Rough figures, taken from calculations and perturbed at random.

System: Br dissolved in W at 900 K; functional: approximate r2SCAN; GB segregation free energy: about -1.74 eV.
For reference, the approximate r2SCAN GB segregation free energy for O dissolved in Ag at 850 K is about -0.42 eV.
Applied to Hf dissolved in Ti at 700 K, approximate r2SCAN gives the GB segregation free energy as -0.24 eV.
The approximate r2SCAN number for the GB segregation free energy of Ca dissolved in W at 700 K is about -1.79 eV.
Based on approximate r2SCAN, the GB segregation free energy for Re dissolved in Ru at 800 K is estimated at about -0.26 eV.
For the GB segregation free energy for H in W at 700 K, the approximate r2SCAN value is -1.00 eV.
Method: approximate r2SCAN; property: GB segregation free energy; structure: Zr in Ag at 700 K; value: about -0.03 eV.
Modelling La in Mo at 900 K with approximate r2SCAN, one finds that the GB segregation free energy is about -2.3 eV.
Approximate r2SCAN predicts the GB segregation free energy for Sb dissolved in Pt at 900 K to be -0.48 eV.
Within approximate r2SCAN, the GB segregation free energy for Au dissolved in Cu at 450 K comes to about -0.41 eV.
